Machine-learning estimates, not calculations

ML-estimated r2SCAN+rVV10 run on cubic magnesium ditelluride (110) on a hafnium oxide (110) (Pca21) substrate finished: work per unit area to separate the interface into two free surfaces = 1.2 J/m²
ML-estimated r2SCAN+rVV10 run on R-3c Ni3C(01-12) on P63mc GaN(10-10) (remark: this method failed a lab check: work of separation) finished: work per unit area to separate the interface into two free surfaces = 2.5 J/m²
ML-estimated r2SCAN+rVV10 run on tetragonal CuAu(101) on a tetragonal MnIr(110) substrate finished: work per unit area to separate the interface into two free surfaces = 3.3 J/m²
ML-estimated r2SCAN+rVV10 run on cubic nickel(100) on a cubic calcium pyrotantalate (100) substrate (remark: this method failed a lab check: work of separation) finished: work per unit area to separate the interface into two free surfaces = 1.1 J/m²
ML-estimated r2SCAN+rVV10 run on tetragonal ruthenium dioxide (110) on an orthorhombic Sr3SiO(010) substrate (remark: this method failed a lab check: work of separation) finished: work per unit area to separate the interface into two free surfaces = 2.7 J/m²
ML-estimated r2SCAN+rVV10 run on cubic niobium-tin(111) on a hexagonal LaCu2(0001) substrate finished: work per unit area to separate the interface into two free surfaces = 3.7 J/m²
ML-estimated r2SCAN+rVV10 run on hexagonal thallium(10-10) on a rhombohedral boron suboxide (01-12) substrate (remark: this method failed a lab check: work of separation) finished: work per unit area to separate the interface into two free surfaces = 1.6 J/m²
ML-estimated r2SCAN+rVV10 run on orthorhombic platinum digermanide (110) on a cubic scandium fluoride (100) substrate (remark: this method failed a lab check: work of separation) finished: work per unit area to separate the interface into two free surfaces = 0.4 J/m²
ML-estimated r2SCAN+rVV10 run on orthorhombic phosphorus(010) on an orthorhombic RuAl2(001) substrate finished: work per unit area to separate the interface into two free surfaces = 1.5 J/m²
ML-estimated r2SCAN+rVV10 run on trigonal SrZn2P2(0001) on a cubic cadmium sulfide (111)B substrate finished: work per unit area to separate the interface into two free surfaces = 1 J/m²
ML-estimated r2SCAN+rVV10 run on cubic silver chloride (100) on a tetragonal Ba2ZrO4(001) substrate finished: work per unit area to separate the interface into two free surfaces = 0.6 J/m²
ML-estimated r2SCAN+rVV10 run on P21/c Pd7Se2(10-1) on Pm-3m VRh3(100) finished: work per unit area to separate the interface into two free surfaces = 4.4 J/m²
ML-estimated r2SCAN+rVV10 run on cubic ScPt(110) on a hexagonal yttrium disilicide (10-11) substrate finished: work per unit area to separate the interface into two free surfaces = 2.1 J/m²
ML-estimated r2SCAN+rVV10 run on tungsten(111) (Im-3m) on an orthorhombic cobalt digermanide (111) substrate finished: work per unit area to separate the interface into two free surfaces = 3.9 J/m²
ML-estimated r2SCAN+rVV10 run on cubic FeCo(110) on a tetragonal yttrium disilicide (101) substrate finished: work per unit area to separate the interface into two free surfaces = 3.6 J/m²
ML-estimated r2SCAN+rVV10 run on cubic dirhodium phosphide (100) on an orthorhombic barium indate (100) substrate (remark: this method failed a lab check: work of separation) finished: work per unit area to separate the interface into two free surfaces = 2.4 J/m²
ML-estimated r2SCAN+rVV10 run on orthorhombic Ir2Si(010) on a titanium disilicide (010) (Cmcm) substrate finished: work per unit area to separate the interface into two free surfaces = 4.5 J/m²
ML-estimated r2SCAN+rVV10 run on P-3m1 Ta2C(10-10) on Pm-3m FeNi3(100) finished: work per unit area to separate the interface into two free surfaces = 5.7 J/m²
ML-estimated r2SCAN+rVV10 run on P42/n Zr3Ge(100) on Pca21 CoAsS(010) (remark: this method failed a lab check: work of separation) finished: work per unit area to separate the interface into two free surfaces = 3.6 J/m²
ML-estimated r2SCAN+rVV10 run on cubic gold(111) on a cubic lithium oxide (111) substrate (remark: this method failed a lab check: work of separation) finished: work per unit area to separate the interface into two free surfaces = 0.6 J/m²
ML-estimated r2SCAN+rVV10 run on tetragonal Nb3B2(110) on a cubic tantalum carbide (100) substrate finished: work per unit area to separate the interface into two free surfaces = 3.9 J/m²
ML-estimated r2SCAN+rVV10 run on cubic gallium antimonide (100) on a tetragonal Bi2OS2(001) substrate finished: work per unit area to separate the interface into two free surfaces = 0.3 J/m²
ML-estimated r2SCAN+rVV10 run on copper(001)/B-type pentoxide-type tantalum pentoxide (100) interface (remark: this method failed a lab check: a work of adhesion's change between two substrates) finished: reversible work per unit area to separate the interface into two free surfaces = 1 J/m²
ML-estimated r2SCAN+rVV10 run on trigonal ditantalum nitride (0001) on a rhombohedral In6WO12(0001) substrate (remark: this method failed a lab check: work of separation) finished: work per unit area to separate the interface into two free surfaces = 3.5 J/m²